ML estimates for materials that may not exist (not first-principles results).

tetragonal ZrO2(001) covered by cubic YbIn(110) / ML-r2SCAN+rVV10 with HSE06 band edges (remark: this method failed a lab check) / Schottky barrier to the valence band 4.9 eV
Cmcm LaRh(010) on P-1 HfZrO4(110) [baddeleyite (110)], fit 2 / ML-r2SCAN+rVV10 with HSE06 band edges (remark: this method failed a lab check) / Schottky barrier to the valence band 4.3 eV
I4/mcm Hf2Ge(211) on Cmce LaOS(110) / ML-r2SCAN+rVV10 with HSE06 band edges (remark: this method failed a lab check) / Schottky barrier to the valence band 1.3 eV
I4/mmm WSi2(001) on R-3c InF3(0001) / ML-r2SCAN+rVV10 with HSE06 band edges (remark: this method failed a lab check) / Schottky barrier to the valence band 5.8 eV
cubic ZrO2(111) covered by cubic Fe3Si(111) / ML-r2SCAN+rVV10 with HSE06 band edges (remark: this method failed a lab check) / Schottky barrier to the valence band 3.8 eV
cubic Na2Te(110) covered by tetragonal Zr3Te(110) / ML-r2SCAN+rVV10 with HSE06 band edges (remark: this method failed a lab check) / Schottky barrier to the valence band 2.4 eV
hexagonal SrCuAs(0001) covered by tetragonal Ni3P(110) / ML-r2SCAN+rVV10 with HSE06 band edges (remark: this method failed a lab check) / Schottky barrier to the valence band -0.3 eV
orthorhombic GdGaO3(110) covered by TaN(10-10) [P-6m2] / ML-r2SCAN+rVV10 with HSE06 band edges (remark: this method failed a lab check; 4f levels left out) / Schottky barrier to the valence band 3.5 eV
C2/m NbAs2(10-1) on R-3m AgScO2(01-12) / ML-r2SCAN+rVV10 with HSE06 band edges (remark: this method failed a lab check) / Schottky barrier to the valence band 2.1 eV
rhombohedral CaGa2As2(11-20) covered by orthorhombic Cr3C2(001) / ML-r2SCAN+rVV10 with HSE06 band edges (remark: this method failed a lab check) / Schottky barrier to the valence band -0.3 eV
cubic Si(111) covered by tetragonal W2B(101) / ML-r2SCAN+rVV10 with HSE06 band edges (remark: this method failed a lab check) / Schottky barrier to the valence band 0.7 eV
hexagonal InN(0001)B covered by cubic NdPt2(111), fit 2 / ML-r2SCAN+rVV10 with HSE06 band edges (remark: this method failed a lab check; 4f levels left out) / Schottky barrier to the valence band 1.4 eV
Fm-3m Cu(100) on I41/amd TiO2(101) / ML-r2SCAN+rVV10 with HSE06 band edges (remark: this method failed a lab check) / Schottky barrier to the valence band 3.4 eV
tetragonal AlGaAs2(112) [zincblende (110)] covered by hexagonal TaB2(10-12) / ML-r2SCAN+rVV10 with HSE06 band edges (remark: this method failed a lab check) / Schottky barrier to the valence band 0.9 eV
I4/mmm ZrAl3(001) on P-42m AgIn5Se8(001) / ML-r2SCAN+rVV10 with HSE06 band edges (remark: this method failed a lab check) / Schottky barrier to the valence band 0.8 eV
cubic SiC2N4(100) covered by orthorhombic CrB(111) / ML-r2SCAN+rVV10 with HSE06 band edges (remark: this method failed a lab check) / Schottky barrier to the valence band 2.4 eV
rhombohedral CaSnO3(01-12) covered by cubic TiN(100) / ML-r2SCAN+rVV10 with HSE06 band edges (remark: this method failed a lab check) / Schottky barrier to the valence band 4.2 eV
orthorhombic AlTaO4(010) covered by cubic Mo(111) / ML-r2SCAN+rVV10 with HSE06 band edges (remark: this method failed a lab check) / Schottky barrier to the valence band 4.3 eV
orthorhombic ScAlN2(010) [wurtzite (10-10)] covered by hexagonal Er(0001) / ML-r2SCAN+rVV10 with HSE06 band edges (remark: this method failed a lab check; 4f levels left out) / Schottky barrier to the valence band 2.7 eV
rhombohedral BaGeF6(10-10) covered by cubic Ag(111), fit 4 / ML-r2SCAN+rVV10 with HSE06 band edges (remark: this method failed a lab check) / Schottky barrier to the valence band 6.5 eV
tetragonal PrOBr(001) covered by cubic Mo(110) / ML-r2SCAN+rVV10 with HSE06 band edges (remark: this method failed a lab check; 4f levels left out) / Schottky barrier to the valence band 3.9 eV
cubic AlSb(110) covered by monoclinic Ta2Se3(10-1) / ML-r2SCAN+rVV10 with HSE06 band edges (remark: this method failed a lab check) / Schottky barrier to the valence band 0.5 eV
rhombohedral AlF3(11-20) covered by cubic BaNbO3(110) / ML-r2SCAN+rVV10 with HSE06 band edges (remark: this method failed a lab check) / Schottky barrier to the valence band 8.0 eV
rhombohedral InSe(0001) covered by cubic Ni(111) / ML-r2SCAN+rVV10 with HSE06 band edges (remark: this method failed a lab check) / Schottky barrier to the valence band 1.0 eV